ML-r2SCAN with HSE06's shift gives Zr0.65B0.35O0.95N0.58 glass (remark: a learned potential made the glass; this method failed a lab check) a predicted Tauc-plot optical bandgap of 3.50 eV.